Surrogate-model predictions

| formula | functional | remark | result |
|---|---|---|---|
| Ca (100) on TaNi2 (110) | ML-predicted r2SCAN+rVV10 | - | interface separation energy 2.4 J/m² |
| Ba (110) on CeO2 (110) | ML-predicted r2SCAN+rVV10 | this method failed a lab check: a work of adhesion's change between two substrates | work of interfacial separation per unit area 1.9 J/m² |
| YP (100) on SrPd2 (100) | ML-predicted r2SCAN+rVV10 | - | interface separation energy 1.8 J/m² |
| CaCd2P2 (0001) on MgI2 (01-11) | ML-predicted r2SCAN+rVV10 | - | interface separation energy 0.5 J/m² |
| HfTe2 (0001) on RuO2 (110) | ML-predicted r2SCAN+rVV10 | - | interface separation energy 0.5 J/m² |
| Ni3N (10-11) on hexagonal YSi2 (10-10) | ML-predicted r2SCAN+rVV10 | - | interface separation energy 4.3 J/m² |
| CuAu3 (110) on HoS (100) | ML-predicted r2SCAN+rVV10 | - | interface separation energy 2.1 J/m² |
| R-3m PtTe(0001) on F-43m InSb(100) | ML-predicted r2SCAN+rVV10 | this method failed a lab check: work of separation | interface separation energy 0.4 J/m² |
| P-3m1 TiTe2(0001) on R-3m Bi(01-12) | ML-predicted r2SCAN+rVV10 | - | interface separation energy 0.4 J/m² |
| Mo(110) on YB6(111) (calcium hexaboride structure) | ML-predicted r2SCAN+rVV10 | this method has passed no lab check, and failed one on pairs that react | work of interfacial separation per unit area 3.6 J/m² |
| Im-3m Cr(100) on Pm-3n W(100) | ML-predicted r2SCAN+rVV10 | - | interface separation energy 4.2 J/m² |
| RuO2 (101) on Ni3N (0001) | ML-predicted r2SCAN+rVV10 | - | interface separation energy 2.9 J/m² |
| HfIr3 (111) on Cu3Sn (100) | ML-predicted r2SCAN+rVV10 | - | interface separation energy 4 J/m² |
| ScAl3 (100) on CuS2 (100) | ML-predicted r2SCAN+rVV10 | - | interface separation energy 3.1 J/m² |
| Fm-3m NbC(100) on P63mc MgTe(10-10) | ML-predicted r2SCAN+rVV10 | this method failed a lab check: work of separation | interface separation energy 0.7 J/m² |
| Im-3m Nb(110) on Im-3m Fe(110) | ML-predicted r2SCAN+rVV10 | - | interface separation energy 5 J/m² |